Surrogate-model predictions

Within surrogate r2SCAN+rVV10, an orthorhombic perovskite BaPbO3(121)/body-centered cubic Ag3PO4(110) stack is found to have a work per unit area to separate the interface into two free surfaces of 1.2 J m-2.
Within surrogate r2SCAN+rVV10, a hexagonal Zr5Al3C(10-10)/cubic VFeSb(110) stack (remark: this method failed a lab check: work of separation) is found to have a work per unit area to separate the interface into two free surfaces of 3.2 J m-2.
Within surrogate r2SCAN+rVV10, a C49 HfGe2(010)/pyrite-type PdAs2(100) stack is found to have a work per unit area to separate the interface into two free surfaces of 2.3 J m-2.
Within surrogate r2SCAN+rVV10, a CsCl-type HoRh(110)/cubic FeSi(110) stack (remark: this method failed a lab check: work of separation) is found to have a work per unit area to separate the interface into two free surfaces of 3.3 J m-2.
Within surrogate r2SCAN+rVV10, Fd-3m TiW(110) [bcc (110)] on Pm-3n Mo3Si(100) is found to have a work per unit area to separate the interface into two free surfaces of 4.8 J m-2.
Within surrogate r2SCAN+rVV10, a cubic Nb3Sn(100)/cubic GaN(110) stack (remark: this method failed a lab check: work of separation) is found to have a work per unit area to separate the interface into two free surfaces of 2.6 J m-2.
Pt(001) on Na2O(111) (antifluorite structure) was studied in surrogate r2SCAN+rVV10 (remark: this method failed a lab check: a work of adhesion's change between two substrates), where its reversible work per unit area to separate the interface into two free surfaces equals 0.8 J m-2.
Within surrogate r2SCAN+rVV10, a hexagonal TiSe(10-10)/tetragonal TiAlN2(001) [rock salt (100)] stack is found to have a work per unit area to separate the interface into two free surfaces of 1.1 J m-2.